Q: What does ML-HSE06 give for an Y atom occupying a Cs lattice site in ordered CsTe0.5Se1.5 (space group P21/c) (remark: further charges may be stable)?
A: The (1+/0) level relative to the valence band maximum is 1.4 eV.

Q: What does ML-HSE06 give for a F atom occupying a S lattice site in NiTcSbS3 (space group P212121) (remark: further charges may be stable)?
A: The (1+/0) level relative to the valence band maximum is 0.6 eV.

Task: estimate the ML-r2SCAN+rVV10 with HSE06 band edges result for a Cl monovacancy in Be2Fr2Cl3F3 (space group Pmma) (remark: further charges may be stable).
Answer: (1+/0) level relative to the valence band maximum 5.1 eV

Q: What does ML-r2SCAN+rVV10 with HSE06 band edges give for Cl on S's site in SnS2 (space group R-3m) (remark: further charges may be stable)?
A: The (1+/0) level relative to the valence band maximum is 2.1 eV.

Q: What does ML-DD-RSH-CAM give for an O monovacancy in TlRbO2 (space group R-3m) (remark: further charges may be stable)?
A: The (1+/0) level relative to the valence band maximum is 2.6 eV.

Q: What does ML-HSE06 give for Mo on Ge's site in Cu2CdGeSe2S2 (space group C2) (remark: further charges may be stable)?
A: The (1+/0) level relative to the valence band maximum is 0.5 eV.

Task: estimate the ML-r2SCAN with HSE06 band edges result for a Sr monovacancy in Ni2SrO4 (space group P21/m) (remark: further charges may be stable).
Answer: (1+/0) level relative to the valence band maximum 0.5 eV

Q: What does ML-r2SCAN with HSE06 band edges give for a Bi atom occupying a W lattice site in WZn3O6 (space group R-3) (remark: further charges may be stable)?
A: The (1+/0) level relative to the valence band maximum is 0.9 eV.

Q: What does ML-HSE06 give for In on Cd's site in CdBe2Se3 (space group Fdd2) (remark: further charges may be stable)?
A: The (1+/0) level relative to the valence band maximum is 2.7 eV.

Q: What does ML-r2SCAN with HSE06 band edges give for C on N's site in Sn3N4 (space group Fd-3m) (remark: further charges may be stable)?
A: The (1+/0) level relative to the valence band maximum is 0.9 eV.

Task: estimate the ML-r2SCAN+rVV10 with HSE06 band edges result for Eu on Zn's site in Cd3ZnTe4 (space group P-43m) (remark: further charges may be stable).
Answer: (1+/0) level relative to the valence band maximum 0.3 eV

Q: What does ML-r2SCAN with HSE06 band edges give for Eu on Sr's site in Ba2SrTeS6 (space group Fm-3m) (remark: further charges may be stable)?
A: The (1+/0) level relative to the valence band maximum is 0.9 eV.

Q: What does ML-r2SCAN with HSE06 band edges give for a Pb monovacancy in PbSr3O4 (space group R3m) (remark: further charges may be stable)?
A: The (1+/0) level relative to the valence band maximum is 0.4 eV.

Task: estimate the ML-HSE06 result for Mn on Rh's site in SrMgRh2O5 (space group P21/c) (remark: further charges may be stable).
Answer: (1+/0) level relative to the valence band maximum 0.6 eV

Task: estimate the ML-HSE06 result for a Nb atom occupying a Ti lattice site in ordered Zr0.5Ti0.5O2 (space group P2/c) (remark: further charges may be stable).
Answer: (1+/0) level relative to the valence band maximum 3.9 eV

Q: What does ML-HSE06 give for a Sr atom occupying an Ag lattice site in Ag4Cs2S3 (space group C2/m) (remark: further charges may be stable)?
A: The (1+/0) level relative to the valence band maximum is 1.0 eV.

Q: What does ML-r2SCAN with HSE06 band edges give for Dy on Ag's site in Y3AgGeO7 (space group P63) (remark: further charges may be stable; 4f levels left out)?
A: The (1+/0) level relative to the valence band maximum is 3.2 eV.

Task: estimate the ML-r2SCAN with HSE06 band edges result for a Ga atom occupying a Mg lattice site in olivine-type Mg2GeSe4 (remark: further charges may be stable).
Answer: (1+/0) level relative to the valence band maximum 1.8 eV

Task: estimate the ML-HSE06 result for a Zr atom occupying a Sc lattice site in lanthanum scandate (space group Pnma) (remark: further charges may be stable).
Answer: (1+/0) level relative to the valence band maximum 5.4 eV

Q: What does ML-DD-RSH-CAM give for a N monovacancy in ZrZnN2 (space group R-3m) (remark: further charges may be stable)?
A: The (1+/0) level relative to the valence band maximum is 2.6 eV.

Task: estimate the ML-HSE06 result for a Te atom occupying a Sb lattice site in SbAsS3 (space group Cmc21) (remark: further charges may be stable).
Answer: (1+/0) level relative to the valence band maximum 0.9 eV

Task: estimate the ML-HSE06 result for a Se monovacancy in ordered SrSe0.5S0.5 (space group R-3m) (remark: further charges may be stable).
Answer: (1+/0) level relative to the valence band maximum 2.7 eV

Task: estimate the ML-r2SCAN with HSE06 band edges result for Mg vacancy in MgHg4S5 (space group P3m1) (remark: further charges may be stable).
Answer: (1+/0) level relative to the valence band maximum 0.5 eV

Task: estimate the ML-HSE06 result for a N atom occupying an O lattice site in ordered Mg0.5Cd0.5O (space group Cm) (remark: further charges may be stable).
Answer: (1+/0) level relative to the valence band maximum 0.7 eV

Q: What does ML-r2SCAN with HSE06 band edges give for a Sr antisite on the O site in Bi12Sr8O25 (space group Pmm2) (remark: further charges may be stable)?
A: The (1+/0) level relative to the valence band maximum is 1.5 eV.

Q: What does ML-r2SCAN with HSE06 band edges give for a Cu interstitial defect in indium(III) nitride (space group P63mc) (remark: further charges may be stable)?
A: The (1+/0) level relative to the valence band maximum is 0.7 eV.

Task: estimate the ML-r2SCAN with HSE06 band edges result for interstitial S in Cu2LiPS4 (space group P-1) (remark: further charges may be stable).
Answer: (1+/0) level relative to the valence band maximum 0.5 eV

Q: What does ML-DD-RSH-CAM give for O vacancy in SrCaGe2O6 (space group C2/c) (remark: further charges may be stable)?
A: The (1+/0) level relative to the valence band maximum is 4.0 eV.

Q: What does ML-r2SCAN with HSE06 band edges give for C vacancy in NiC2O4 (space group P21/c) (remark: further charges may be stable)?
A: The (1+/0) level relative to the valence band maximum is 1.0 eV.

Q: What does ML-DD-RSH-CAM give for a H interstitial defect in Sn2ZnO5 (space group Cmcm) (remark: further charges may be stable)?
A: The (1+/0) level relative to the valence band maximum is 4.3 eV.

Q: What does ML-r2SCAN with HSE06 band edges give for B on Sn's site in ZnSnP2 (space group I-42d) (remark: further charges may be stable)?
A: The (1+/0) level relative to the valence band maximum is 0.0 eV.

Task: estimate the ML-r2SCAN with HSE06 band edges result for Pd on Zn's site in BaZn2(PO4)2 (space group P21/c) (remark: further charges may be stable).
Answer: (1+/0) level relative to the valence band maximum 1.7 eV